# A fitted model's guesses (not calculations)

Cr3Pd12In in P4/mmm, (110) surface / ML-r2SCAN / surface energy σ 1.74 J/m2
(21-31)-oriented Al3PdCa3Si2 surface in P-62m / ML-r2SCAN / surface energy σ 1.13 J/m2
(20-23)-oriented AlBaGe surface in P63/mmc / ML-r2SCAN / surface energy σ 0.67 J/m2
(111)-oriented Zn12Sc3YBC3 surface in Pmmm / ML-r2SCAN / surface energy σ 1.42 J/m2
(101)-oriented Re2RaFrO6 surface in P-1 / ML-r2SCAN / surface energy σ 0.41 J/m2
(100)-oriented Y2Ga2Bi2O9 surface in Pbam / ML-r2SCAN / surface energy σ 0.87 J/m2
(105)-oriented Al2P2Te surface in I41/amd / ML-r2SCAN / surface energy σ 0.59 J/m2
Au6GaAl3 in P21/m, (001) surface / ML-r2SCAN / surface energy σ 0.80 J/m2
(11-21)-oriented AgLiSe surface in P63/mmc / ML-r²SCAN+rVV10 / surface energy σ 0.48 J/m2
HgIr3Te4 in C2/m, (10-1) surface / ML-r²SCAN+rVV10 / surface energy σ 0.50 J/m2
(110)-oriented V8Te7AuS8 surface in C2 / ML-rev-vdW-DF2 / surface energy σ 0.33 J/m2
(0001)-oriented ZrPt2Se4 surface in P-3m1 / ML-r²SCAN+rVV10 / surface energy σ 0.19 J/m2